- film of I4/mcm Mo2B(211) on C2/c BiVO4(110), fit 2: ML-r2SCAN+rVV10 (remark: this method failed a lab check) W_sep 1.73 J m⁻²